Neural-network predictions for real and hypothetical materials (not first-principles results)

When YAu deposited on AlAs(001) is calculated with ML-r²SCAN, the interface energy is -0.2 J/m².
We ran ML-r²SCAN on a (111)-oriented surface of BeY<sub>2</sub>CaO<sub>5</sub> (Pnma) and found that its surface energy is 1.3 J/m2.
We ran ML-r²SCAN on NaGeAsP<sub>2</sub>Se<sub>5</sub> (Pmn2<sub>1</sub>) and found that its formation energy is -0.3 eV/atom.
We ran ML-r²SCAN+rVV10 with HSE06 band edges on V on Pb's site in PbGa2Te2Se2 (Cccm) (remark: further charges may be stable) and found that its transition level above valence band (0/-1) is 1.5 eV.
When In<sub>3</sub>TiSrO<sub>8</sub> (Cmcm) is calculated with ML-r²SCAN, the electronic permittivity is 4.7.
We ran ML-r²SCAN+rVV10 on amorphous Si66Zn24Nb10 oxynitride with 13% N (remark: a learned potential made the glass) and found that its Young's modulus is 82 GPa.
We ran ML-r²SCAN on Ta<sub>3</sub>Ba on top of a-HfSiO<sub>4</sub> (remark: a learned potential made the glass) and found that its unrelaxed work of separation is 1.9 J/m².
We ran ML-r²SCAN on TiVO<sub>4</sub> (P2<sub>1</sub>/c) and found that its estimated band gap is 0.3 eV.
We ran ML-r²SCAN+rVV10 on melt-quenched amorphous Zr<sub>0.71</sub>Ti<sub>0.2</sub>La<sub>0.09</sub>O<sub>1.96</sub> (remark: a learned potential made the glass) and found that its density is 5.3 g/cm³.
When a-SiO<sub>2</sub>/a-HfO<sub>2</sub> (oxide layer: 75% Ba + 25% Zr) is calculated with ML-r²SCAN (remark: a learned potential made the glass; this method failed a lab check; the HfO2 is largely crystalline), the threshold shift is -1.13 V.
We ran ML-r²SCAN on Ni<sub>5</sub>Ga<sub>3</sub> deposited on AlGaAs<sub>2</sub>(110) and found that its interface energy is 1.1 J/m².
We ran ML-PBEsol+U on VAuF<sub>6</sub> (Fm-3m) and found that its static dielectric constant is 9.